| formula | theory | interfacial energy σ [J/m^2] |
|---|---|---|
| ZnO(10-10) covered by Cd | ML-r2SCAN | 0.71 |
| AlN(000-1) covered by IrSn | ML-r2SCAN | 2.15 |
| AlGaN2(000-1) covered by Pt3Ga | ML-r2SCAN | 1.32 |
| WNi4 on GaSb(110) | ML-r2SCAN | 0.66 |
| SiGe(100) covered by MoB | ML-r2SCAN | 1.73 |
| WC on InGaAs2(110) | ML-r2SCAN | 2.49 |
| α-Ga2O3(0001) covered by PdGa | ML-r2SCAN | 1.47 |
| Si(111) covered by Ta2AlC | ML-r2SCAN | 0.60 |
| InGaAs2(001) covered by PtAl2 | ML-r2SCAN | 0.90 |
| ZrGa2 on CdSe(0001) | ML-r2SCAN | 0.13 |
| TiSb on GaN(10-10) | ML-r2SCAN | 0.20 |
| HfSi on H-terminated diamond(110) | ML-r2SCAN | 1.21 |
| Ge(110) covered by Be5Au | ML-r2SCAN | 0.96 |
| InP(100) covered by Sr5Ge3 | ML-r2SCAN | -0.76 |
| AlGaN2(10-10) covered by VFe | ML-r2SCAN | 2.16 |
| GaN(10-10) covered by Sc5Si3 | ML-r2SCAN | -0.20 |
| InAlP2(001) covered by IrTe2 | ML-r2SCAN | 0.65 |
| 4H-SiC(0001) covered by CuS2 | ML-r2SCAN | 0.83 |
| GaN(0001) covered by V3Si | ML-r2SCAN | 1.02 |
| Ge(100) covered by TiOs | ML-r2SCAN | 1.30 |
| GaAs(100) covered by YAs | ML-r2SCAN | 0.83 |
| MgRh on CdS(10-10) | ML-r2SCAN | -0.05 |
| In2AsP(001) covered by MoIr3 | ML-r2SCAN | 1.11 |
| AlAs(001) covered by MgY | ML-r2SCAN | -1.17 |
| Ge(111) covered by NbCrN | ML-r2SCAN | 0.45 |
| GdSi on AlAs(110) | ML-r2SCAN | -0.18 |
| Ge(111) covered by WN | ML-r2SCAN | -0.86 |
| CoAl on InP(001) | ML-r2SCAN | 1.17 |
| YZn on GaAs(001) | ML-r2SCAN | -1.40 |
| InP(100) covered by RuZn3 | ML-r2SCAN | 0.74 |
| GaN(0001) covered by ScSn2 | ML-r2SCAN | 0.29 |
| ZnO(000-1) covered by Ta2Ni | ML-r2SCAN | -1.81 |